La2TiO5 (P21/c)
functional: ML-r²SCAN
phonon free energy at 50 K: 59.0 meV per atom

LaAgSrSe3 (No. 11)
functional: ML-r2SCAN+rVV10
phonon free energy at 50 K: 20.0 meV per atom

Zn2MgSe3 (No. 9)
functional: ML-r2SCAN+rVV10
phonon free energy at 50 K: 30.6 meV per atom

AuTiSb (No. 62)
functional: ML-r²SCAN
phonon free energy at 50 K: 23.2 meV per atom

Ca3SeSO (P-3m1)
functional: ML-r2SCAN+rVV10
phonon free energy at 50 K: 39.5 meV per atom

dizirconium oxide phosphate (No. 64)
functional: ML-r²SCAN
phonon free energy at 50 K: 89.8 meV per atom

Sn2In8Nb2Mg2S21 (No. 47)
functional: ML-r2SCAN+rVV10
phonon free energy at 50 K: 36.2 meV per atom

rubidium indium selenide (No. 70)
functional: ML-r2SCAN+rVV10
phonon free energy at 50 K: 18.7 meV per atom